Machine-learning estimates, not calculations

zircon-type ZrSiO4(110) on top of PbFCl-type NdOCl(001); estimated r²SCAN+rVV10; work of separation 0.54 J/m^2
tetragonal Ba3In2O6(001) on top of trigonal CaMg2N2(0001); estimated r²SCAN+rVV10; work of separation 1.01 J/m^2
cubic ErSb(100) on top of hexagonal SrCuAs(10-12); estimated r²SCAN+rVV10 (remark: this method failed a lab check: work of separation); work of separation 1.11 J/m^2
P6/mmm YCu5(10-10) on Cmc21 Rb2Se3(110); estimated r²SCAN+rVV10 (remark: this method failed a lab check: work of separation); work of separation 1.99 J/m^2